According to ML-r²SCAN, ordered Sr<sub>3.5</sub>Ca<sub>0.5</sub>PdO<sub>6</sub> in R32, no. 155 has an ε<sub>ion</sub> of 8.8.
At the ML-r²SCAN level, Ac2Ge2Te in P3m1 shows a density of states at the Fermi level of 0.272 per eV per atom.
According to ML-r²SCAN, Bi<sub>7</sub>Cl<sub>12</sub>Co in R-3, no. 148 has a stiffness matrix element C<sub>11</sub> of 29 GPa.
According to ML-r²SCAN, ordered Hf<sub>0.75</sub>Ti<sub>0.25</sub>Ta<sub>0.75</sub>Nb<sub>2.25</sub>BiS in P4mm, no. 99 has a plasmonic quality factor −ε<sub>1</sub>/ε<sub>2</sub> at 633 nm of 0.05.